Estimates, from a fitted model

# ML-estimated band gap [eV]; ML-estimated atomic volume [Å³ per atom]
RbIn(SnSe3)2 = 1.82 30.6
N0.6NaP0.4Zn = 1.43 15.54
CuMg2GaTe4 = 1.84 29.8
Nd4Sb2S3 = 0.75 27.4
CdSeCl = 2.63 25.4
Mo0.94W0.06Se2 (P63/mmc) = 1.46 20.0
Ca2Si2.4Ge0.6PbO9 = 4.48 12.82
ordered CuSe0.5S1.5 = 1.15 17.41
La6CuSn2S14 = 2.18 23.9
AgBiP1.85Ta0.15Se6 = 1.35 25.5
CdBi2O5.85S0.15 = 2.06 14.26
AsBa2Hf2Rb3S10 = 2.49 28.2
SbZnSe = 1.15 25.9
BaCr2CuO8 = 1.43 14.17
LuPSe4 = 1.93 25.9
MgTi(PO4)2 = 3.38 11.83